ML-r²SCAN+rVV10 predicts that non-crystalline Si₀.₃₇Ti₀.₃₄La₀.₂₉O₀.₇₄N₀.₇₄ (remark: a learned potential made the glass) has a ΔE_form of -2.40 eV per atom.
ML-r²SCAN+rVV10 gives amorphous Sb45Al44Zn11 oxide (remark: a learned potential made the glass) a ΔE_form of -2.20 eV per atom.
ML-r²SCAN predicts that the (100) surface of Li3GaP2 (Cmce) (from the bulk band edges) has an IP of 4.23 eV.
ML-r²SCAN gives HoPaMn2Ga2O9 (P21) an electron effective mass of 14.2 m_e.
ML-HSE06 with spin–orbit coupling predicts that the AlₓGa₁₋ₓAs (x = 0.3125)/ZnSe₁₋ₓTeₓ (x = 0.3125) heterojunction on GaAs(110) (remark: this method failed a lab check) has a valence band offset Ev(Al₀.₃₁₂₅Ga₀.₆₈₇₅As) − Ev(ZnSe₀.₆₈₇₅Te₀.₃₁₂₅) of 0.23 eV.
ML-r²SCAN predicts that the (1 1 3) surface plane of Pt₆NiTi (P4/mmm) has an E_surf of 2.04 J/m2.
ML-r²SCAN predicts that Ga₆Y₈Pd (R3̄) has an ωp of 1.78 eV.
ML-r²SCAN+rVV10 predicts that non-crystalline Al₂O₃-HfO₂-ZnO-B₂O₃ (molar ratio 45.9:39.1:10.5:4.5) (remark: a learned potential made the glass) has a ΔE_form of -3.24 eV per atom.
ML-r²SCAN+rVV10 with HSE06 band edges predicts that P213 PdGa(100) on R-3m CaGa2As2(10-14) (remark: this method failed a lab check) has a φBn of 0.89 eV.
ML-r²SCAN+rVV10 predicts that the (0 1 0) surface plane of MgCuGe₃N₅ (Cc) has an E_surf of 1.85 J/m2.
ML-r²SCAN predicts that In5AlS7 (P21/m) has an electron effective mass of 0.47 m_e.
ML-r²SCAN gives SrVO3 on InGaP2(001) an interfacial energy γ of -0.13 J/m2.
ML-r²SCAN gives NbZr₃N₂ (Cmcm) a predicted band-gap energy of 0.00 eV.
ML-r²SCAN+rVV10 gives Gd3Np3BiI7O10 (P21/m) an electron effective mass of 14.4 m_e.
ML-r²SCAN predicts that Ru₂CoLu₂YC₅ (P2₁) has a predicted band-gap energy of 0.00 eV.
ML-r²SCAN gives the (112̄0) surface plane of Sc₂Mn₆S₉ (P3̄1m) an IP of 5.29 eV.
ML-r²SCAN+rVV10 predicts that the neutral Va(N) defect in SnAlN (P3m1) (at the N-rich extreme) has a formation energy of 3.71 eV.
ML-r²SCAN+rVV10 gives Pm-3n Nb3Au(111) on P3121 Te(10-10) (remark: this method failed a lab check) a work of separation per unit area of 3.26 J/m2.
ML-HSE gives GaSbS₃ (Pnma) a predicted band-gap energy of 2.35 eV.
ML-r²SCAN predicts that Mg₁₀Zr₁₆B₁₆Ir₂₃Pt₆ (P1̄) has a predicted band-gap energy of 0.00 eV.
ML-r²SCAN+rVV10 predicts that Ga₃S₄ (P2₁/c) has a hole effective mass of 1.85 m_e.
ML-r²SCAN gives the InP(001)–TiAl interface an interfacial energy γ of -0.03 J/m2.
an ML model of the study of adsorption in HSE06+D4 (starting from r²SCAN's structures) gives the (0 0 1) surface plane of Co₂GeAsSe₂ (P2₁) an energy of adsorption of hydrogen from D4-corrected HSE06 of -0.33 eV.
ML-r²SCAN gives Sc5Ge3O (P63/mcm) an intrinsic resistivity at 300 K of 105 μΩ-cm.